# Learned estimates of DFT results for materials that may not exist

ML-r2SCAN+D3 run on amorphous Al6Ge15Te79 (remark: a learned potential made the glass) finished: predicted Eg (without band tails) = 0.95 eV